Estimates, from a fitted model

For each compound: ML-estimated electron effective mass [free electron masses]; ML-estimated bulk modulus [gigapascals]; ML-estimated melting point [kelvin]; ML-estimated atomic volume [Å³]
ordered In<sub>0.5</sub>Al<sub>0.5</sub>Sb: 0.070 52 953 31
InGaMg3O6: 0.333 150 2140 11.4
monoclinic FeBi<sub>4</sub>Se<sub>7</sub> (C2/m): 0.201 37 1000 27
ZnInGeSbAs2: 0.0384 65 924 26
Na<sub>2</sub>SiS<sub>3</sub>: 0.75 28 977 23
Sr<sub>2</sub>Bi<sub>3</sub>Se<sub>3</sub>Br<sub>7</sub>: 0.366 25 810 31
Co<sub>0.05</sub>Cd<sub>1.4</sub>In<sub>1.1</sub>Sn<sub>0.45</sub>O<sub>4</sub>: 0.204 160 1683 12.9
KSe: 0.472 18 876 35